Predictions of a model fitted to DFT for possibly hypothetical materials (not simulated directly)

| Formula | Space group | System | Functional | Remark | Result |
|---|---|---|---|---|---|
| junction between InAs0.625P0.375 and GaAs0.5Sb0.5, (110) orientation, at the in-plane lattice constant of GaAs | - | - | ML-HSE06 + spin-orbit coupling | this method failed a lab check | conduction band discontinuity ΔEc (positive if higher in GaAs0.5Sb0.5) 0.51 eV |
| Zr3CrZn3Si2 (zirconium chromium zinc silicide) | #160 | - | ML-r2SCAN | - | modulus of rigidity (G) 76 GPa |
| Ca2Eu4Ag10GeAu | I4/mmm | neutral Ca vacancy, Ca-rich | ML-r2SCAN | - | formation energy 2.05 eV |
| RbHg(OCN)3 | #62 | - | ML-r2SCAN | - | static dielectric constant ε0 5.48 |